a-Mg₄₁Ga₁₃Te₄₂Se₄ (at.%) | ML-r2SCAN+rVV10 (remark: a learned potential made the glass) | mass density: 4.38 g/cm3
amorphous Hf58Ti21Al21 oxide | ML-r2SCAN+rVV10 (remark: a learned potential made the glass) | mass density: 7.35 g/cm3
a-(HfO₂)₀.₅₄₉(TiO₂)₀.₃₀₉(Lu₂O₃)₀.₁₀₃(Sc₂O₃)₀.₀₄ | ML-r2SCAN+rVV10 (remark: a learned potential made the glass) | mass density: 7.73 g/cm3
a-(Ga₂O₃)₀.₇₈₆(ZnO)₀.₂₁₄ | ML-r2SCAN+rVV10 (remark: a learned potential made the glass) | mass density: 5.25 g/cm3
a-TeO₂–ZrO₂ (89 mol% TeO₂, 11 mol% ZrO₂) | ML-r2SCAN+rVV10 (remark: a learned potential made the glass) | mass density: 5.49 g/cm3
a-Ge₂₈Te₂₈S₄₄ (at.%) | ML-r2SCAN+rVV10 (remark: a learned potential made the glass) | mass density: 3.80 g/cm3
amorphous Si44Y21Al19B16 oxynitride with 9% N | ML-r2SCAN+rVV10 (remark: a learned potential made the glass) | mass density: 3.15 g/cm3
amorphous Si73Al11B11Ti5 oxide | ML-r2SCAN+rVV10 (remark: a learned potential made the glass) | mass density: 2.27 g/cm3